These calculated values have been blurred a little, so none is exact

crystal  symmetry  system  theory  remark  result
HfZrO4  Pc  Si_Hf-V_O pair, an ordered alloy  approximate HSE06  -  complex binding energy for total charge -1 0.87 eV
alpha-Al2O3  -  one La atom in place of a host Al atom adjacent to the Ga-on-Al substitution  approximate HSE06  some electrons of Ga_Al(-2) may be the host's own  reaction energy gain for Ga_Al(-2) + La_Al(0) → Ga_Al–La_Al(-2) 0.28 eV
α-quartz SiO2  -  nearest-neighbour configuration of H at an interstitial site and an interstitial H atom  approximate HSE06  the host may rearrange around H_i–H_i(-2)  ε(0/-2) − E_V 6.44 eV
InGaZnO4  P2/m  vacancy on the In sublattice in the first coordination shell of the N_O substitutional defect, an ordered alloy  approximate HSE06  -  0/-3 level, VBM-referenced 2.8 eV
bixbyite Y2O3  -  N substituting O and migrating via a O vacancy, q = -1  approximate r2SCAN  At the highest saddle the closed shell isn't the lowest electronic state  migration barrier (in all three dimensions) 2.86 eV
w-AlN  -  Ge_Al-V_N complex  approximate HSE06  Ge_Al–v_N(+4) may not be converged; at or just beyond a band edge in HSE06  +4/+3 level, VBM-referenced -0.42 eV
alpha-GaN  -  C_Ga substitutional defect in the first coordination shell of F substituting for N  approximate HSE06  -  reaction energy gain for C_Ga(+1) + F_N(+2) → C_Ga–F_N(+3) 1.34 eV
baddeleyite-type HfO2  -  W on Hf's site next to Zr on Hf's site  approximate HSE06  -  binding energy with pair and constituents neutral 0.09 eV